Machine-learning estimates, not calculations

formula, theory, separation work [J m-2]
MgPd(100)/TaS2(0001), ML-r2SCAN+rVV10, 2.2